Estimates for ideal, clean interfaces

With estimated r2SCAN+rVV10, we obtain for Pm-3m LaPd3(110) on I4/mcm Ta2B(001) a work of separation (WoS) of 4.01 J m-2. Calculations on ZrS(001) deposited on CuAl$_{2}$(110) with estimated r2SCAN+rVV10 yield a work of separation (WoS) of 0.73 J m-2.